# Estimates from a network trained on simulations

With ML-r2SCAN+rVV10 with HSE06 band edges, we obtain for the PbF₂ (110) (Fm3̄m)/NiF₂ (101) (P4₂/mnm) interface a valence band offset of the film with respect to the substrate of 0.11 eV.
Calculations on the BaCu₂O₂ (100) (I4₁/amd)/HfS₂ (0001) (P3̄m1) interface with ML-r2SCAN+rVV10 with HSE06 band edges yield a valence band offset of the film with respect to the substrate of 0.79 eV.
With ML-r2SCAN+rVV10 with HSE06 band edges, we obtain for Fddd SrN6(113) on F-43m ZnTe(110) a valence band offset of the film with respect to the substrate of -2.35 eV.
With ML-r2SCAN+rVV10 with HSE06 band edges, we obtain for the Xe (110) (Fm3̄m)/GeAsSe (001) (Pnna) interface a valence band offset of the film with respect to the substrate of -2.05 eV.
Calculations on P42/mcm AgTaF6(110) on Fm-3m NaBr(110), fit 2 with ML-r2SCAN+rVV10 with HSE06 band edges yield a valence band offset of the film with respect to the substrate of -0.65 eV.
Calculations on the WSe₂ (0001) (P6₃/mmc)/MgAl₂Se₄ (0001) (R3̄m) interface, lattice match 2 with ML-r2SCAN+rVV10 with HSE06 band edges yield a valence band offset of the film with respect to the substrate of 0.25 eV.
With ML-r2SCAN+rVV10 with HSE06 band edges, we obtain for the LaSeF (0001) (P6₃/mmc)/Si (110) (Fd3̄m) interface, lattice match 2 a valence band offset of the film with respect to the substrate of -1.24 eV.
Calculations on the ScPdSb (110) (F4̄3m)/Bi₂O₂Se (103) (I4/mmm) interface with ML-r2SCAN+rVV10 with HSE06 band edges yield a valence band offset of the film with respect to the substrate of 1.57 eV.
Calculations on the Ba₃GeO (010) (Pnma)/CuInSe₂ (103) (I4̄2d) interface with ML-r2SCAN+rVV10 with HSE06 band edges yield a valence band offset of the film with respect to the substrate of 0.59 eV.
With ML-r2SCAN+rVV10 with HSE06 band edges, we obtain for the BaMoO₄ (101) (I4₁/a)/CuI (100) (F4̄3m) interface, lattice match 2 a valence band offset of the film with respect to the substrate of -3.07 eV.
With ML-r2SCAN+rVV10 with HSE06 band edges, we obtain for the PbCl₂ (101) (Pnma)/La₂O₃ (0001) (P3̄m1) interface a valence band offset of the film with respect to the substrate of -0.69 eV.
Calculations on the InOF (100) (Fddd)/AgAlSe₂ (110) (I4̄2d) interface with ML-r2SCAN+rVV10 with HSE06 band edges yield a valence band offset of the film with respect to the substrate of -2.70 eV.
Calculations on the SrCl₂ (110) (Fm3̄m)/Si (100) (Fd3̄m) interface, lattice match 2 with ML-r2SCAN+rVV10 with HSE06 band edges yield a valence band offset of the film with respect to the substrate of -3.82 eV.
Calculations on F-43m ZnS(111)B on P-1 Te3SeO8(001) with ML-r2SCAN+rVV10 with HSE06 band edges yield a valence band offset of the film with respect to the substrate of 1.57 eV.
Calculations on the AgCl (100) (Fm3̄m)/DyNiSb (100) (F4̄3m) interface with ML-r2SCAN+rVV10 with HSE06 band edges (remark: 4f levels left out) yield a valence band offset of the film with respect to the substrate of -2.07 eV.
With ML-r2SCAN+rVV10 with HSE06 band edges, we obtain for Pm-3m CsBr(110) on F-43m GaAs(110) a valence band offset of the film with respect to the substrate of -2.28 eV.
With ML-r2SCAN+rVV10 with HSE06 band edges, we obtain for the Sr₂SnS₄ (100) (Ama2)/MgTiO₃ (011̄2) (R3̄) interface a valence band offset of the film with respect to the substrate of 1.42 eV.
With ML-r2SCAN+rVV10 with HSE06 band edges, we obtain for the SiO₂ (101̄0) (P3₂21)/ZnIn₂Se₄ (100) (I4̄) interface a valence band offset of the film with respect to the substrate of -3.17 eV.
Calculations on the LaP (100) (Fm3̄m)/NdN (100) (Fm3̄m) interface with ML-r2SCAN+rVV10 with HSE06 band edges (remark: 4f levels left out) yield a valence band offset of the film with respect to the substrate of 0.42 eV.
Calculations on the AgSbF₆ (100) (Ia3̄)/Ba₂HfS₄ (001) (I4/mmm) interface with ML-r2SCAN+rVV10 with HSE06 band edges yield a valence band offset of the film with respect to the substrate of -2.22 eV.
With ML-r2SCAN+rVV10 with HSE06 band edges, we obtain for the BaHCl (001) (P4/nmm)/ZnWO₄ (010) (P2/c) interface a valence band offset of the film with respect to the substrate of 1.56 eV.
Calculations on the Rb₂HgO₂ (001) (I4/mmm)/SmSI (0001) (R3̄m) interface with ML-r2SCAN+rVV10 with HSE06 band edges (remark: 4f levels left out) yield a valence band offset of the film with respect to the substrate of 1.91 eV.
Calculations on Pnma MoO3(100) on I4/mmm Ca4Sb2O(001) with ML-r2SCAN+rVV10 with HSE06 band edges yield a valence band offset of the film with respect to the substrate of -3.08 eV.
With ML-r2SCAN+rVV10 with HSE06 band edges, we obtain for the ZrO₂ (001) (P4₂/nmc)/ZnGeN₂ (010) (Pna2₁) interface a valence band offset of the film with respect to the substrate of -1.75 eV.